Surrogate-model predictions

| compound | method | remark | work per unit area to separate the interface into two free surfaces [J/m2] |
|---|---|---|---|
| film of CoB (110) on CoGe (110) | estimated r2SCAN+rVV10 | - | 4.32 |
| film of NbSe2 (0001) on RuO2 (101) | estimated r2SCAN+rVV10 | - | 0.45 |
| Pm-3m TmTl(111) on Cmcm CaAg(111) | estimated r2SCAN+rVV10 | - | 1.63 |
| film of TiAl3 (001) on Na (100) | estimated r2SCAN+rVV10 | - | 1 |
| film of KMgH3 (100) on LiH (100) | estimated r2SCAN+rVV10 | - | 0.24 |
| film of Pt3Ge (101) on CaS (100) | estimated r2SCAN+rVV10 | this method failed a lab check: work of separation | 1.14 |
| film of ThNi2 (0001) on Au (111) | estimated r2SCAN+rVV10 | - | 3.07 |
| film of Na (110) on ZrRh3 (100) | estimated r2SCAN+rVV10 | - | 1.49 |